Estimated by a model fitted to DFT

Formula, System, Method, Result
monoclinic ZrO2, diffusing Zn interstitials in charge state +2, ML-predicted r2SCAN, long-range migration barrier 2.18 eV
3C-SiC, "C-site N with an adjacent C vacancy, q = 0", ML-r2SCAN, hopping barrier for long-range diffusion 3.79 eV
zinc-blende CdTe, "Sb in interstitial configuration, q = +3", surrogate r2SCAN, rate-limiting migration barrier 1 eV